# Approximate values from a learned model for real and hypothetical materials

We ran ML-r²SCAN on Sr2AuZn (space group P2_1/m) and found that its interband ε2 (3 eV) is 4.0.

When SrIrAgIn (space group F-43m) is calculated with ML-r²SCAN, the interband ε2 (3 eV) is 7.5.

When V2RhC (space group P6_3/mmc) is calculated with ML-r²SCAN, the interband ε2 (3 eV) is 17.

We ran ML-r²SCAN on La2IrPd3Zr4 (space group P-4m2) and found that its interband ε2 (3 eV) is 11.

When LiMgPd2 (space group Fm-3m) is calculated with ML-r²SCAN, the interband ε2 (3 eV) is 7.2.

When MgRu2Ge (space group Fm-3m) is calculated with ML-r²SCAN, the interband ε2 (3 eV) is 13.

When Mg4CuZn2 (space group R-3m) is calculated with ML-r²SCAN, the interband ε2 (3 eV) is 8.

When Y6Sb3GeSe2 (space group C2/m) is calculated with ML-r²SCAN+rVV10, the interband ε2 (3 eV) is 10.

We ran ML-r²SCAN on VFeZnPt (space group Pmmm) and found that its interband ε2 (3 eV) is 17.

When Ba2Na3GaGe4 (space group P-4m2) is calculated with ML-r²SCAN, the interband ε2 (3 eV) is 14.

When DyZnGa (space group P6_3/mmc) is calculated with ML-r²SCAN, the interband ε2 (3 eV) is 11.

When VMoSb (space group P3m1) is calculated with ML-r²SCAN, the interband ε2 (3 eV) is 23.